Machine-learning estimates, not calculations

Formula & Method & Remark & Work of separation W_sep [J/m²] \\
\hline
Mo₃Si (100)/Cu₃NbS₄ (100) junction & ML-estimated r²SCAN+rVV10 & this method failed a lab check: work of separation & 2 \\
Fm-3m TaC(100) on Fm-3m NaCl(100) & ML-estimated r²SCAN+rVV10 & this method failed a lab check: work of separation & 0.4 \\
Pmmn Ag3Sn(100) on Pm-3m HfRu(100) & ML-estimated r²SCAN+rVV10 & - & 3 \\
Co (0001)/Nb₂C (01−12) interface & ML-estimated r²SCAN+rVV10 & this method has passed no lab check, and failed one on pairs that react & 3.6 \\
Mo₃Ge (100)/ScTaO₄ (010) junction & ML-estimated r²SCAN+rVV10 & this method failed a lab check: work of separation & 1.7 \\
Al (001)/tetragonal zirconia-type ZrO₂ (001) interface & ML-estimated r²SCAN+rVV10 & this method failed a lab check: a work of adhesion's change between two substrates & 1.2 \\
CuAl (10-1)/Ta (111) junction & ML-estimated r²SCAN+rVV10 & - & 4.3 \\
P63/mcm Hf5Al3N(0001) on Im-3m W(111) & ML-estimated r²SCAN+rVV10 & - & 5.4 \\
BaPd (111)/Sr₂GeSe₄ (100) junction & ML-estimated r²SCAN+rVV10 & this method failed a lab check: work of separation & 1.1 \\
YCo₅ (0001)/CuPN₂ (100) junction & ML-estimated r²SCAN+rVV10 & this method failed a lab check: work of separation & 3.4 \\
PrMg (100)/LiH (100) junction & ML-estimated r²SCAN+rVV10 & this method failed a lab check: work of separation & 0.7 \\
Sn(100) on Zr-ended CaZrO3(010) (orthorhombic perovskite structure) & ML-estimated r²SCAN+rVV10 & this method failed a lab check: a work of adhesion's change between two substrates & 0.7 \\